Formula, Symmetry, Functional, Remark, Result
Au8K2La4Mg, Immm, ML-r2SCAN meta-GGA, -, bulk modulus 40 GPa
Al2C2LaNbO2, R-3m, ML-r2SCAN meta-GGA, -, estimated band-gap energy 0.0 eV
CrLu2O6 (100) surface, P212121, ML-r2SCAN meta-GGA, -, ionization energy 6.8 eV
amorphous Ta69Sr16Si15 oxide, -, ML-r2SCAN with HSE06's shift, a learned potential made the glass; this method failed a lab check, estimated optical band gap (Tauc) 4.8 eV